the ML HfSe2/Zr(0001) interface was studied in ML-r2SCAN+rVV10, where its unrelaxed work of separation equals 2.17 J/m².
Fe2O8SbTe (Cmcm) was studied in ML-r2SCAN+U+rVV10, where its bulk modulus equals 182 GPa.
SrZn2As2 (Pnma) was studied in ML-r2SCAN+rVV10, where its energy of formation equals -0.79 eV per atom.
Within ML-HSE, N2PtSe2 (C2/m) is found to have a predicted band gap of 2.00 eV.
melt-quenched amorphous B0.56Al0.29Hf0.15O0.389N0.79 was studied in ML-r2SCAN with HSE06's shift (remark: a learned potential made the glass; this method failed a lab check), where its predicted Tauc gap equals 3.98 eV.
Within ML-r2SCAN+rVV10 with HSE06 band edges, a P-3m1 Co2AlSi2(11-20)/Pnma BaCu2S2(001) stack (remark: this method failed a lab check) is found to have an electron barrier of 1.41 eV.
Al0.8125Ga0.1875As0.0625Sb0.9375/Al0.625Ga0.375As0.5Sb0.5 on GaSb(001) was studied in ML-HSE06 with spin–orbit coupling (remark: this method failed a lab check), where its hole barrier from the first layer into the second equals 0.03 eV.
CuFeHf2Pd4 (P4/mmm) was studied in ML-r²SCAN, where its plasma frequency equals 3.85 eV.
BaNa2O7Ta2 (I4/mmm) was studied in ML-r²SCAN, where its hole mass equals 3.00 m_e.
Ni13Sb2Te2 (P-4m2) was studied in ML-GGA-PBEsol, where its resistivity at 300 K equals 25.8 μΩ cm.
Within ML-GGA-PBEsol, CoDy2Li (Fm-3m) is found to have a shear modulus of 26.2 GPa.
Within ML-r2SCAN+rVV10, melt-quenched amorphous Ta0.71Al0.29O1.473N0.491 (remark: a learned potential made the glass) is found to have a formation energy of -2.59 eV/atom.
Within ML-r2SCAN+rVV10, P21/m PbTi3O7(101) on top of Pnma BaI2(001) (remark: this method failed a lab check) is found to have a work of separation of 0.55 J/m².
Within ML-r2SCAN+D4, Cu2GeS4Sr (Pmn21) is found to have an energy of formation of -0.89 eV per atom.
amorphous Si57Al17Zr15B11 oxynitride with 44% N was studied in ML-r2SCAN with HSE06's shift (remark: a learned potential made the glass; this method failed a lab check), where its predicted Tauc gap equals 3.89 eV.
Within ML-r2SCAN+rVV10 with HSE06 band edges, a Fm-3m Cu(100)/P63/mmc WSe2(0001) stack (remark: this method failed a lab check) is found to have an electron barrier of 0.52 eV.
Within ML-r2SCAN+rVV10, the (110) face of Cu3NbS4 (copper niobium sulfide) (P-43m) (from the bulk band edges) is found to have an ionization potential of 4.97 eV.
Within ML-r2SCAN+rVV10, P-3m1 La2O3(0001) on top of Fm-3m CeO2(111) (remark: this method failed a lab check) is found to have a work of separation of 2.03 J/m².
Within ML-r2SCAN+rVV10, YInS3 (P21/c) is found to have an energy of formation of -1.54 eV per atom.
Mg in Ti at 550 K was studied in ML-r²SCAN, where its free energy of segregation to grain boundaries equals -0.17 eV.
Within ML-r²SCAN, a neutral O vacancy in K2MoAs2O9 (P21/c) (O-rich) is found to have a defect formation energy of 1.56 eV.
Within ML-r2SCAN+rVV10, Pm-3m PdCu3(111) on top of P-3m1 CaMg2N2(0001) (remark: this method failed a lab check) is found to have a work of separation of 1.39 J/m².
C17H19HfO2 (P21) was studied in ML-r2SCAN+rVV10, where its mean electron mass equals 9.3 electron masses.
Within ML-r2SCAN+rVV10, monolayer HfSe2 on ZrC(100) is found to have a unrelaxed work of separation of 0.69 J/m².
Li(i) in CuHg2InSe4 (Cm) was studied in an ML model of the study of a defect (r2SCAN+rVV10, against HSE06's band edges) (remark: further charges may be stable), where its defect's formation energy in mid-gap, under the growth that favours it equals 0.15 eV.
Ca dissolved in Cu at 700 K was studied in ML-r²SCAN, where its free energy of segregation to grain boundaries equals -1.35 eV.
Within ML-r²SCAN, Mn(OH)2 (manganese dihydroxide) (P212121) is found to have a mean electron mass of 0.45 electron masses.
BiCsPb (010) (Pnma) (from the bulk band edges) was studied in ML-r²SCAN, where its ionization potential equals 3.41 eV.
Within ML-r²SCAN, the (110) surface of RuCoAl2 (P4/mmm) is found to have a work function of 4.78 eV.
Within ML-r2SCAN+rVV10 with HSE06 band edges, the ML SnSe/Cr(110) interface (remark: this method failed a lab check) is found to have an electron barrier of 0.78 eV.
Within ML-r2SCAN+rVV10 with HSE06 band edges, the ML GeSe/Fe(110) interface (remark: this method failed a lab check) is found to have an electron barrier of 1.00 eV.
Within an ML model of the study of adsorption in HSE06+D4 (starting from r2SCAN's structures), the (001) surface of Ta4TiN4 (I4/m) is found to have an adsorption energy of S by HSE06+D4 of -2.87 eV.